Estimates for ideal, clean interfaces

R-3m CaGa2As2(10-14) on Immm RbO(011) by ML-estimated r2SCAN+rVV10 → work of separation per unit area 0.38 J m⁻²
PbFCl-type NdSF(001) with a tetragonal KN₃(112) overlayer by ML-estimated r2SCAN+rVV10 → work of separation per unit area 0.41 J m⁻²
tetragonal PrOCl(001) with a tetragonal Ir₃Si(001) overlayer by ML-estimated r2SCAN+rVV10 (remark: this method failed a lab check: work of separation) → work of separation per unit area 0.73 J m⁻²
cubic Cu₃Au(110) with a face-centered cubic Ni(111) overlayer by ML-estimated r2SCAN+rVV10 → work of separation per unit area 3.16 J m⁻²
α-Al(100) with a cubic SrPd₂(100) overlayer by ML-estimated r2SCAN+rVV10 → work of separation per unit area 3.19 J m⁻²
cubic MgTe₂(110) with an orthorhombic Ag₂BaSnS₄(001) overlayer by ML-estimated r2SCAN+rVV10 → work of separation per unit area 0.52 J m⁻²
orthorhombic CaZrO₃(100) with an orthorhombic Pd₃Te₂(010) overlayer by ML-estimated r2SCAN+rVV10 (remark: this method failed a lab check: work of separation) → work of separation per unit area 1.03 J m⁻²
P42/mnm MoO2(100) on R-3c Ni3C(01-12) by ML-estimated r2SCAN+rVV10 → work of separation per unit area 1.88 J m⁻²
cubic LuS(100) with a hexagonal Pt₂Si₃(101̄0) overlayer by ML-estimated r2SCAN+rVV10 → work of separation per unit area 1.85 J m⁻²
hexagonal NiSb(101̄0) with a tetragonal Zr₅Te₄(110) overlayer by ML-estimated r2SCAN+rVV10 → work of separation per unit area 1.03 J m⁻²
I4/mmm Hf3Te2(001) on Fm-3m Rb2TeCl6(100) by ML-estimated r2SCAN+rVV10 (remark: this method failed a lab check: work of separation) → work of separation per unit area 0.17 J m⁻²
rhombohedral InGaZnO₄(112̄0) with a cubic SrTiO₃(110) overlayer by ML-estimated r2SCAN+rVV10 → work of separation per unit area 1.06 J m⁻²
Fd-3m LiGa(110) on Cmcm CaAg(111) by ML-estimated r2SCAN+rVV10 → work of separation per unit area 1.36 J m⁻²
rhombohedral SrCN₂(112̄0) with a cubic LuS(100) overlayer by ML-estimated r2SCAN+rVV10 (remark: this method failed a lab check: work of separation) → work of separation per unit area 0.89 J m⁻²
P4/nmm ZrSiS(001) on R-3 ZnTiO3(10-14) by ML-estimated r2SCAN+rVV10 (remark: this method failed a lab check: work of separation) → work of separation per unit area 0.34 J m⁻²
tetragonal CdSnP₂(101) with a tetragonal AgGaSe₂(101) overlayer by ML-estimated r2SCAN+rVV10 → work of separation per unit area 0.83 J m⁻²
Pm-3m RuAl(100) on Pnma PrScO3(001) by ML-estimated r2SCAN+rVV10 (remark: this method failed a lab check: work of separation) → work of separation per unit area 2.35 J m⁻²
rhombohedral B₆As(0001) with a cubic FeSi(110) overlayer by ML-estimated r2SCAN+rVV10 → work of separation per unit area 2.93 J m⁻²
cubic Rb₂TeCl₆(110) with an orthorhombic TiSi(110) overlayer by ML-estimated r2SCAN+rVV10 (remark: this method failed a lab check: work of separation) → work of separation per unit area 1.08 J m⁻²
monoclinic LaTaO₄(100) with an orthorhombic LaGaO₃(100) overlayer by ML-estimated r2SCAN+rVV10 → work of separation per unit area 1.58 J m⁻²
ε-GaSe(0001) with a perovskite LaRhO₃(110) overlayer by ML-estimated r2SCAN+rVV10 → work of separation per unit area 0.48 J m⁻²
B20 PdGa(110) with a tetragonal TiAl(101) overlayer by ML-estimated r2SCAN+rVV10 → work of separation per unit area 3.28 J m⁻²
cubic NbO(100) with a cubic TaN(100) overlayer by ML-estimated r2SCAN+rVV10 → work of separation per unit area 4.11 J m⁻²
Ba(110) deposited on HfC(110) (rock salt type) by ML-estimated r2SCAN+rVV10 (remark: this method has passed no lab check, and failed one on pairs that react) → interface separation energy 2.29 J m⁻²
cubic HfW₂(100) with a cubic HfC(100) overlayer by ML-estimated r2SCAN+rVV10 → work of separation per unit area 3.77 J m⁻²
Pm-3m TiRu(110) on P21/m ZrS3(001) by ML-estimated r2SCAN+rVV10 (remark: this method failed a lab check: work of separation) → work of separation per unit area 3.04 J m⁻²
orthorhombic Y₃TaO₇(010) with a cubic V₃Ge(100) overlayer by ML-estimated r2SCAN+rVV10 (remark: this method failed a lab check: work of separation) → work of separation per unit area 1.54 J m⁻²
tetragonal HfH₂(112) with a TiSi₂(010) (Cmcm) overlayer by ML-estimated r2SCAN+rVV10 → work of separation per unit area 2.69 J m⁻²
bcc K(110) with a cubic LaRu₂(110) overlayer by ML-estimated r2SCAN+rVV10 → work of separation per unit area 0.87 J m⁻²
TiN(001) deposited on Ni₂Si(100) (Co2Si type) by ML-estimated r2SCAN+rVV10 (remark: this method has passed no lab check, and failed one on pairs that react) → interface separation energy 2.08 J m⁻²
P-3m1 CaZn2P2(0001) on Pm-3m BaSnO3(100) by ML-estimated r2SCAN+rVV10 → work of separation per unit area 1 J m⁻²
tetragonal ScPO₄(110) with a tetragonal MoO₂(100) overlayer by ML-estimated r2SCAN+rVV10 (remark: this method failed a lab check: work of separation) → work of separation per unit area 2.1 J m⁻²